Surrogate-model predictions for materials that may not exist (not first-principles results)

Task: estimate the ML-r²SCAN+U result for Ba4NiTc2O12 (R-3m, no. 166) (remark: without LO-TO splitting).
Answer: highest zone-center phonon frequency 800 cm-1